Np4Te4Br3Cl (Pm) / ML-r²SCAN+rVV10 shifted to the HSE06 gap / real part of the complex refractive index at 589 nm 3.1
PbTiF<sub>5</sub> (#15) / ML-r²SCAN+U shifted to the HSE06 gap / real part of the complex refractive index at 589 nm 1.6
Sr<sub>2</sub>La<sub>3</sub>YCo<sub>2</sub>O<sub>10</sub> (#8) / ML-r²SCAN+U shifted to the HSE06 gap / real part of the complex refractive index at 589 nm 2.1
BaZn<sub>3</sub>(CO<sub>3</sub>)<sub>4</sub> (#155) / ML-r²SCAN shifted to the HSE06 gap / real part of the complex refractive index at 589 nm 1.7
C24H22CuF4O8 (P-1) / ML-r²SCAN+rVV10 shifted to the HSE06 gap / real part of the complex refractive index at 589 nm 1.7
NiSnO3 (R3c) / ML-r²SCAN shifted to the HSE06 gap / real part of the complex refractive index at 589 nm 2.1
RbCdPO<sub>4</sub> (#11) / ML-r²SCAN shifted to the HSE06 gap / real part of the complex refractive index at 589 nm 1.6
beryllium ferrite (#227) / ML-r²SCAN+U / real part of the complex refractive index at 589 nm 2.4
C7H11MnN5S7 (P-1) / ML-r²SCAN+rVV10 shifted to the HSE06 gap / real part of the complex refractive index at 589 nm 2.2
C<sub>6</sub>H<sub>14</sub>BrNO<sub>3</sub>Zn (#2) / ML-r²SCAN+rVV10 shifted to the HSE06 gap / real part of the complex refractive index at 589 nm 1.6
RbAgYCl<sub>5</sub> (#143) / ML-r²SCAN+rVV10 shifted to the HSE06 gap / real part of the complex refractive index at 589 nm 1.8
CdMn<sub>3</sub>EuO<sub>8</sub> (#12) / ML-r²SCAN+U shifted to the HSE06 gap / real part of the complex refractive index at 589 nm 2.4